Properties predicted by machine learning (not first-principles results):

compound & space group & system & functional & result \\
\hline
GaAlCu$_{2}$Te$_{4}$ & I$\bar{4}$, No. 82 & 300 K & ML-r2SCAN+rVV10 & κ$_{lat}$ without phonon-isotope scattering 13 W m-1 K-1 \\
Y$_{15}$VO$_{32}$ & Cm, No. 8 & - & ML-r²SCAN & isotopically pure average lattice thermal conductivity at 300 K (r2SCAN, BTE) 6 W m-1 K-1 \\
Ti$_{2}$AlBiO$_{6}$ & R3, No. 146 & 300 K & ML-r2SCAN+U & κ$_{lat}$ without phonon-isotope scattering 5 W m-1 K-1 \\
Mg$_{2}$Li$_{6}$GeS$_{6}$ & R$\bar{3}$, No. 148 & temperature: 300 & ML-r²SCAN & isotopically pure average lattice thermal conductivity at 300 K (r2SCAN, BTE) 1.7 W m-1 K-1 \\
MgCd3Ge4P8 & P-3 & at 300 K & ML-r²SCAN & κ$_{lat}$ without phonon-isotope scattering 8 W m-1 K-1 \\
CrVF4 & Cmmm & at 300 K & ML-r2SCAN+U & κ$_{lat}$ without phonon-isotope scattering 11 W m-1 K-1 \\
BiYTe$_{3}$ & R$\bar{3}$, No. 148 & temperature: 300 & ML-r²SCAN & isotopically pure average lattice thermal conductivity at 300 K (r2SCAN, BTE) 1.5 W m-1 K-1 \\
CuVMnAsO$_{6}$ & P$\bar{1}$, No. 2 & 300 K & ML-r2SCAN+U & κ$_{lat}$ without phonon-isotope scattering 3 W m-1 K-1 \\
Rb2ZrSe3O12 & R-3m & temperature: 300 & ML-r²SCAN & isotopically pure average lattice thermal conductivity at 300 K (r2SCAN, BTE) 1.2 W m-1 K-1 \\
ZrP$_{2}$Se$_{6}$ & R3, No. 146 & 300 K & ML-r2SCAN+rVV10 & κ$_{lat}$ without phonon-isotope scattering 2.4 W m-1 K-1 \\
CoIn$_{2}$LaRbSiTe$_{8}$ & R3, No. 146 & temperature: 300 & ML-r2SCAN+rVV10 & isotopically pure average lattice thermal conductivity at 300 K (r2SCAN, BTE) 0.4 W m-1 K-1 \\
C$_{4}$H$_{14}$I$_{6}$N$_{2}$Pb & Cm, No. 8 & 300 K & ML-r2SCAN+rVV10 & κ$_{lat}$ without phonon-isotope scattering 0.7 W m-1 K-1 \\